A machine-learned model estimated all of the following values to approximate the stated functional; they are not calculations or measurements. Some random noise has been added.

With estimated HSE06 hybrid DFT, the binding energy E_b (neutral pair from neutral constituents, positive means attraction) for Fe on Ge's site next to La on Ge's site in zinc-blende SiGe (F-43m, an ordered alloy) is 1.4 eV.
The table lists the estimated HSE06 hybrid DFT trap binding energy (last interstitial only, all species neutral, positive if trapped) for the Ga4V complex in diamond cubic silicon (Fd$\bar{3}$m) after capturing the Cl interstitial as 6.0 eV.
The table lists the estimated HSE06 hybrid DFT pair binding energy (positive = bound) for neutral defects for a defect pair of a substitutional F impurity at the Ge site and a substitutional O impurity at the Ge site in zinc-blende SiGe (compositionally ordered alloy) as about 0.9 eV.
As for the complex formed by interstitial tungsten and substitutional aluminum in diamond-cubic Ge (Fd-3m), the binding energy (positive if they attract) (between neutral defects) with estimated HSE06 hybrid DFT comes out at 1.39 eV.
In the case of Mg_Ge-W_Si in zinc blende Si0.5Ge0.5 (ordered alloy structure), the association energy (neutral pair from neutral constituents, positive means attraction) from estimated HSE06 hybrid DFT is about 2.2 eV.
Estimated HSE06 hybrid DFT puts the binding energy (positive if they attract) (between neutral defects) for the (S_Si–Ta_Si) defect complex in zinc-blende Si0.5Ge0.5 (alloy in an ordered configuration) at about 1.0 eV.
For an extra Mn atom between lattice sites added to a vacancy whose nearest neighbours include three Be in diamond cubic elemental silicon (No. 227) (remark: all defects neutral), the stepwise interstitial binding energy at the estimated HSE06 hybrid DFT level of theory is about 2.42 eV.
Density functional theory with estimated HSE06 hybrid DFT puts the binding energy of the complex for neutral pair from neutral constituents (> 0 is attractive) for a Ge–Pd defect pair (Ge_Si–Pdᵢ) in silicon-I at -0.2 eV.
Next is the Al_i–Br_Ge complex in α-germanium, where estimated HSE06 hybrid DFT puts the binding energy (positive if they attract) (between neutral defects) at about 3.1 eV.
For the interstitial trapping energy (energy before capture minus energy after, neutral charge states throughout) for Pd at an interstitial site bound to a vacant site bordered by four S in substitutional positions in diamond cubic Si (Fd3̄m, no. 227), the estimated HSE06 hybrid DFT value is 1.0 eV.
With the estimated HSE06 hybrid DFT functional, the complex binding energy (energy cost of separating the pair) for neutral pair from neutral constituents for S on Si's site next to interstitial F in diamond cubic Si (Fd-3m) works out to about 1.6 eV.
Checked the estimated HSE06 hybrid DFT association energy for neutral defects (positive if bound) for Ru on Ge's site next to Se on Ge's site in zinc-blende SiGe (F-43m, an ordered alloy) and got about 1.28 eV.
The total vacancy-dopant binding energy that estimated HSE06 hybrid DFT assigns to a complex of one vacancy and four In on adjoining lattice sites in diamond-cubic Ge (Fd-3m) (remark: all defects neutral) is about 4.3 eV.
At the estimated HSE06 hybrid DFT level, the total cluster binding energy for the vacancy-centred GaCV cluster in diamond-cubic germanium (remark: all defects neutral) is 1.0 eV.
